# Output of a DFT surrogate for real and hypothetical materials

Cs3TaTe4 (Pnma) by ML-r2SCAN + spin-orbit coupling -> r2SCAN gap with the coupling 1.82 eV
dysprosium borate (Pnma) by ML-DFT (r2SCAN) -> vibrational free energy (50 K) 94.3 meV/atom